Re(0001)/fluorite-structured SrF2(111) by ML-r2SCAN+rVV10 (remark: this method failed a lab check) => interfacial cleavage energy 0.55 J/m2
orthorhombic CrFeLi2O4 (space group No. 74) by ML-r2SCAN+U (remark: without LO-TO splitting) => maximum zone-center phonon frequency (no LO-TO splitting) 639 cm⁻¹
(100)-oriented orthorhombic Au2CuHf surface (space group No. 59) by ML-r²SCAN => work function Φ 4.57 eV
orthorhombic PtPd8Sb2 (space group No. 71) by ML-r²SCAN => G-modulus 41.4 GPa
RuGa contact to AlGaN2(10-10) by ML-r2SCAN with HSE06 band edges (remark: this method failed a lab check) => n-type barrier height 2.04 eV
trigonal Pd2YLaGe2 (space group No. 164) by ML-r²SCAN => E_form -1.02 eV atom⁻¹
triclinic Co7Cr16BeO32 (space group No. 2), 300 K by ML-r2SCAN+U => kL (no isotope scattering) 29.4 W/(m·K)
F-43m BN(110) on R-3m B6O(01-12) by ML-r2SCAN+rVV10 (remark: this method failed a lab check) => work of separation (WoS) 2.08 J/m2
single-layer HfSe2 contacted by NbC(100) by ML-r2SCAN+rVV10 => unrelaxed work of separation W_sep 0.84 J/m2
monoclinic C3H3F3NaNO3Te (space group No. 14) by ML-r2SCAN+rVV10 => electron effective mass m* 5.6 m₀
cubic InSb(110) on a GaSe(0001) [P63/mmc] substrate by ML-r2SCAN+rVV10 (remark: this method failed a lab check) => work of separation (WoS) 0.20 J/m2
β-Al0.25In0.5Ga1.25O3/β-Al1.5Ga0.5O3 interface, coherently strained to (−201)-oriented β-Al1.5Ga0.5O3 by an ML model of a dielectric-dependent hybrid with spin–orbit coupling (remark: this method failed a lab check) => conduction-band edge of β-Al1.5Ga0.5O3 above that of β-Al0.25In0.5Ga1.25O3 1.54 eV